Estimated by a model fitted to DFT

crystal  symmetry  case  functional  result
rutile GeO2  P42/mnm  Sc on Ge's site next to interstitial Ni  ML-HSE06  E_bind (positive = bound) for Fermi energy at mid-gap 1.22 eV
4H-SiC  P63mc  K on C's site next to interstitial F  ML-HSE06  E_bind (positive = bound) for K_C⁺¹ + F_i⁻¹ → (K_C–F_i)⁰ 2.24 eV
monoclinic Ga1 In1 O4 Zn1  P2/m  boron–zirconium defect pair (B_In–Zr_Ga), alloy in an ordered configuration  ML-estimated HSE06  E_bind (positive = bound) for B_In⁰ + Zr_Ga⁺¹ → (B_In–Zr_Ga)⁺¹ 0.32 eV
monoclinic Hf1 O4 Zr1  Pc  lanthanum–beryllium defect pair (La_Zr–Be_i), alloy in an ordered configuration  ML-estimated HSE06  E_bind (positive = bound) for Fermi energy at mid-gap 0.5 eV
2H-AlN  -  manganese–vacancy defect pair (Mn_Al–V_Al)  estimated HSE06  E_bind (positive = bound) for Mn_Al⁻¹ + V_Al⁻¹ → (Mn_Al–V_Al)⁻² 0.63 eV
cubic ZnTe  -  vacancy–fluorine defect pair (V_Te–F_i)  estimated HSE06  E_bind (positive = bound) for neutral defects 1.48 eV
zincite (ZnO)  -  gallium–fluorine defect pair (Ga_O–F_i)  ML-HSE06  E_bind (positive = bound) for Ga_O⁻¹ + F_i⁻¹ → (Ga_O–F_i)⁻² 0.17 eV
wurtzite GaN  P63mc  Ba on Ga's site next to interstitial F  estimated HSE06  E_bind (positive = bound) for Fermi energy at the conduction band edge 0.39 eV
monoclinic HfO2  -  fluorine–lanthanum defect pair (F_O–La_Hf)  ML-predicted HSE06  E_bind (positive = bound) for F_O⁺¹ + La_Hf⁰ → (F_O–La_Hf)⁺¹ 0.33 eV
CuAu-I ordered InGaAs2  -  nitrogen–strontium defect pair (N_As–Sr_Ga), alloy in an ordered configuration  surrogate HSE06  E_bind (positive = bound) for N_As⁰ + Sr_Ga⁻¹ → (N_As–Sr_Ga)⁻¹ 0.91 eV
θ-Al2O3  C2/m  potassium–tin defect pair (K_Al–Sn_Al)  ML-HSE06  E_bind (positive = bound) for K_Al⁻¹ + Sn_Al⁺¹ → (K_Al–Sn_Al)⁰ 0.72 eV
h-BN  P63/mmc  W on B's site next to interstitial H  estimated HSE06  E_bind (positive = bound) for Fermi energy at the conduction band edge 0.74 eV
beta-Ga2O3  -  chlorine–lithium defect pair (Cl_O–Li_Ga)  estimated HSE06  E_bind (positive = bound) for neutral defects 4.23 eV
alpha-quartz SiO2  P3221  Se on O's site next to Y on Si's site  ML-estimated HSE06  E_bind (positive = bound) for Se_O⁺¹ + Y_Si⁰ → (Se_O–Y_Si)⁺¹ 3.19 eV
diamond-cubic Ge  Fd-3m  P on Ge's site next to Ti on Ge's site  estimated HSE06  E_bind (positive = bound) for P_Ge⁺¹ + Ti_Ge⁰ → (P_Ge–Ti_Ge)⁺¹ 0.24 eV
diamond (C)  -  chromium–manganese defect pair (Cr_i–Mn_i)  estimated HSE06  E_bind (positive = bound) for neutral defects 3.4 eV